These calculated values have been blurred a little, so none is exact.

We consider ML HfS2 contacted by Ru(10-10), for which the approximate r2SCAN+rVV10 unrelaxed work of separation is 1.87 J/m².
We report the approximate r²SCAN unrelaxed work of separation for the crystalline Mo3TiN4–a-ZrO2 interface, with 4.5 O/nm² at the interface (remark: a learned potential made the glass) as 5.0 J/m².
In the approximate r²SCAN description of the LaSb–a-SiO2 interface (remark: a learned potential made the glass), the unrelaxed work of separation is about 1.49 J/m².
For the crystalline CuIr–a-Al2O3 interface, with 4.5 O/nm² at the interface (remark: a learned potential made the glass), we find the approximate r²SCAN unrelaxed work of separation to be 1.81 J/m².
Applied to the Ba3In–a-Al2O3 interface (remark: a learned potential made the glass), approximate r²SCAN gives the unrelaxed work of separation as about 2.19 J/m².
Applied to ML ZrNCl contacted by MoSi2(110), approximate r2SCAN+rVV10 gives the unrelaxed work of separation as 0.82 J/m².
Our approximate r²SCAN estimate of the unrelaxed work of separation for largely disordered Ta3Be on amorphous HfO2 with 2 O/nm² between them (remark: a learned potential made the glass) is 3.21 J/m².
The unrelaxed work of separation obtained with approximate r2SCAN+rVV10 for ML HfS2 contacted by Ti(0001) (remark: the sheet didn't stay whole) is about 3.23 J/m².
The approximate r2SCAN+rVV10 number for the unrelaxed work of separation of ML ZrS2 contacted by Tl(10-10) is about 0.64 J/m².
Using approximate r2SCAN+rVV10, we find that the unrelaxed work of separation for ML InSe contacted by Bi(0001) is about 0.40 J/m².
The approximate r²SCAN data give the unrelaxed work of separation for the crystalline WN–a-Al2O3 interface, with 4.5 O/nm² at the interface (remark: a learned potential made the glass) as 2.86 J/m².
Approximate r²SCAN predicts the unrelaxed work of separation for the Ni3Ti–a-HfO2 interface (remark: a learned potential made the glass) to be 2.8 J/m².
[approximate r2SCAN+rVV10] The unrelaxed work of separation for ML GeS contacted by ZrC(100) (remark: the sheet didn't stay whole) is about 1.1 J/m².
For ML ZrSe2 contacted by Ag(100), the approximate r2SCAN+rVV10 unrelaxed work of separation is 0.3 J/m².
